At the ML-DFT-r2SCAN level, Co4NiRh in P-6, No. 174 shows an imaginary part of the interband dielectric function at 2 eV of 28.
According to ML-DFT-r2SCAN, Ca3Zn3SiGe2Ir2Pd4 in P4mm has an imaginary part of the interband dielectric function at 2 eV of 17.
According to ML-DFT-r2SCAN, SrMgAg2 in P4/mmm, No. 123 has an imaginary part of the interband dielectric function at 2 eV of 11.
According to ML-DFT-r2SCAN, IrPt5Zn6 in P2/m, No. 10 has an imaginary part of the interband dielectric function at 2 eV of 15.
According to ML-DFT-r2SCAN, ZnNi6Ge6 in P6/mmm, No. 191 has an imaginary part of the interband dielectric function at 2 eV of 18.
At the ML-DFT-r2SCAN level, LaNiGa2 in Cmcm shows an imaginary part of the interband dielectric function at 2 eV of 18.
At the ML-DFT-r2SCAN level, Sr2Mg4BiGe3 in P-4m2, No. 115 shows an imaginary part of the interband dielectric function at 2 eV of 12.
At the ML-DFT-r2SCAN level, Ba2Hf6Mg3Mn in Pmmm, No. 47 shows an imaginary part of the interband dielectric function at 2 eV of 20.
At the ML-DFT-r2SCAN level, Ba3Pd6Ge5 in Immm, No. 71 shows an imaginary part of the interband dielectric function at 2 eV of 11.
At the ML-DFT-r2SCAN level, CaCr2Ga4 in I4/mmm shows an imaginary part of the interband dielectric function at 2 eV of 23.
According to ML-DFT-r2SCAN, AcHf2Si2 in I4/mmm, No. 139 has an imaginary part of the interband dielectric function at 2 eV of 18.
According to ML-DFT-r2SCAN, ScCo2Si4 in Immm, No. 71 has an imaginary part of the interband dielectric function at 2 eV of 16.
According to ML-DFT-r2SCAN, LaPt3In2 in P6/mmm, No. 191 has an imaginary part of the interband dielectric function at 2 eV of 13.
At the ML-DFT-r2SCAN level, Tb4LuAl3Cu4 in Pmma, No. 51 shows an imaginary part of the interband dielectric function at 2 eV of 19.
According to ML-DFT-r2SCAN, Pr2MgSn2 in P4/mbm has an imaginary part of the interband dielectric function at 2 eV of 20.
At the ML-DFT-r2SCAN level, K8MgZrAl4N2 in P4/mmm, No. 123 shows an imaginary part of the interband dielectric function at 2 eV of 6.5.
According to ML-DFT-r2SCAN, V6MoTc2 in P-3m1, No. 164 has an imaginary part of the interband dielectric function at 2 eV of 33.
At the ML-DFT-r2SCAN level, LuTa7Re2C8 in I4/m, No. 87 shows an imaginary part of the interband dielectric function at 2 eV of 21.
According to ML-DFT-r2SCAN, Ta4NbIn in C2/m, No. 12 has an imaginary part of the interband dielectric function at 2 eV of 25.
According to ML-DFT-r2SCAN, BaNiGa in Imma, No. 74 has an imaginary part of the interband dielectric function at 2 eV of 14.
At the ML-DFT-r2SCAN level, PtZr3 in I4/mmm shows an imaginary part of the interband dielectric function at 2 eV of 23.
According to ML-DFT-r2SCAN, YAgSn in P63mc, No. 186 has an imaginary part of the interband dielectric function at 2 eV of 31.
According to ML-DFT-r2SCAN, Ba2GaMg7 in P-4m2, No. 115 has an imaginary part of the interband dielectric function at 2 eV of 12.
At the ML-DFT-r2SCAN level, Rh4Au3Sn in R-3m shows an imaginary part of the interband dielectric function at 2 eV of 20.